Machine-learning estimates for materials that may not exist (not calculations).

glassy silicon aluminum oxynitride (Si$_{0.56}$Al$_{0.44}$O$_{0.645}$N$_{0.757}$) by ML-r²SCAN (remark: a learned potential made the glass) → zero-frequency dielectric constant 8.2
amorphous As25Hf23P30Te22 by ML-r²SCAN (remark: a learned potential made the glass) → zero-frequency dielectric constant 20.7
glassy silicon-carbon-nitrogen (70 at.% Si, 16 at.% C and 14 at.% N, ρ = 2.334 g/cm³) by ML-r²SCAN (remark: a learned potential made the glass) → zero-frequency dielectric constant 15.4
glassy Al$_{0.5}$Lu$_{0.38}$Si$_{0.12}$O$_{x}$ by ML-r²SCAN (remark: a learned potential made the glass) → zero-frequency dielectric constant 10.2
glassy tungsten boron oxynitride (W$_{0.81}$B$_{0.19}$O$_{0.326}$N$_{1.593}$) by ML-r²SCAN (remark: a learned potential made the glass) → zero-frequency dielectric constant 18.2
glassy Ga$_{0.66}$Nb$_{0.18}$Al$_{0.16}$O$_{x}$ by ML-r²SCAN (remark: a learned potential made the glass) → zero-frequency dielectric constant 12.4
glassy Al$_{0.81}$Ge$_{0.19}$O$_{x}$ by ML-r²SCAN (remark: a learned potential made the glass) → zero-frequency dielectric constant 8.9
glassy Se$_{0.65}$Te$_{0.19}$Ge$_{0.16}$ by ML-r²SCAN (remark: a learned potential made the glass) → zero-frequency dielectric constant 11.9